Estimates from a network trained on simulations for possibly hypothetical materials (not calculations).

Crystal; Symmetry; Case; Functional; Remark; Result
In₀.₅₆₂₅Al₀.₄₃₇₅P/Zn₀.₃₁₂₅Cd₀.₆₂₅Mg₀.₀₆₂₅S heterojunction, coherently strained to (110)-oriented GaAs; -; -; ML-HSE06+SOC; this method failed a lab check; hole barrier from the first layer into the second 0.9 eV
Ce₂HPO₂; Cmcm; -; ML-r2SCAN+D4; -; shear modulus 55 GPa
Ti₃SnO₈; P2; interstitial arsenic atom; an ML model of the study of a defect (r2SCAN, against HSE06's band edges); further charges may be stable; defect's formation energy in mid-gap, under the growth that favours it -1.1 eV
Cr₃SeI₄Cl₃(20-21); P3m1; -; an ML model of the study of adsorption in HSE06+D4 (starting from r2SCAN's structures); -; adsorption energy of CO by HSE06+D4 -0.7 eV
a-SiO₂/(Ce,Tc)O_x/a-HfO₂ (Ce:Tc = 75:25 in the interlayer); -; -; ML-r2SCAN; "a learned potential made the glass; this method failed a lab check; the HfO2 is largely crystalline"; threshold shift -0.45 V
RhSn2 on InAlAs2(110); -; -; ML-r2SCAN; -; interface energy 0.8 J/m²
CaNiAgGe; P4/nmm; -; ML-r2SCAN; -; mean linear thermal expansion at 300 K 19 ppm/K
Ni₃Ir(1 1 0); P4/mmm; -; ML-r2SCAN; -; surface energy 2.4 J/m2
BaO-terminated cubic perovskite-type barium zirconate (001)–potassium (110) interface; -; -; ML-r2SCAN+rVV10 with HSE06 band edges; -; electron barrier 0.8 eV
TmPt₆Sn₆(0001); P6/mmm; -; ML-r2SCAN; -; surface energy 0.8 J/m2
MnCe₂S₆; P-31m; -; ML-r2SCAN; -; bulk modulus 34 GPa
Ba₆SrCaCe₈P₁₆; Cm; cerium-on-barium antisite defect; ML-HSE06; further charges may be stable; transition level above valence band (0/-1) 1.2 eV